Estimates, from a fitted model

# ML-estimated band gap [eV]; ML-estimated shear modulus [GPa]; ML-estimated zero-frequency dielectric constant
LiBa3I7: 4.9 9.4 9
O5 Pt1 Tm1 V1: 1.7 51 12
Cu2Ba0.75Zn0.25GeSe4: 1.8 23.8 12
Ca2 F5 O9 Ti4 Yb1: 3.4 65 33
K5CoSO2: 1.6 11.1 7.7
Li1 S3 Si1 (Pnma, #62): 3.6 13.2 7.3
Cu4 O6 Ru1: 1.2 35.0 13
Gd4GaBiS9: 2.1 30.7 22
Al1 Bi2 F1 S4: 1.4 26.7 57
Cl6 In1 Li1 Rb2: 5.1 11.4 7.9
CeP2.96Zn3Sb0.04: 0.42 42.1 23
Ba2 Bi2 Se3 Te2 (P2_1/c, #14): 0.73 20.2 51
Y3HfNd3Tl4S13: 2.0 27.1 26
Ag2 In2 Se6 Sn1 (Cc, #9): 1.3 14.3 13
HoSe2.88Te0.12: 1.1 25.7 14
K1 O13 W5: 1.2 70 22